1. Si32N24C23B21 glass (2.525 g/cm3): ML-r²SCAN+rVV10 (remark: a learned potential made the glass) Young modulus 225 GPa
2. ScNiGa2 contact to c-BN(110): ML-r²SCAN with HSE06 band edges (remark: this method failed a lab check) ΦBn 2.8 eV
3. bilayer NbOsTi4: ML-r²SCAN+rVV10 (remark: this method failed a lab check) W_sep 0.39 J/m²
4. K2Se in Fm-3m: ML-r²SCAN+rVV10 predicted bandgap energy 2.5 eV